Estimates, from a fitted model

For each compound: ML-estimated characteristic Debye temperature [K]; ML-estimated room-temperature thermal conductivity [W/mK]; ML-estimated volume per atom [Å³ per atom]
K2Ni3As3 = 220 13.0 21.4
BaCo2Ge9 = 320 10.4 18.56
HfScGe = 310 13.8 20.1
CeNi0.392Fe0.408Bi2.03 = 180 1.48 26.0
MgCl2O4 = 290 2.52 14.67
Zn13Ba = 340 29.7 16.85
CaPd2Sn = 230 28.3 18.92
HfYYbMoZr = 200 11.1 24.5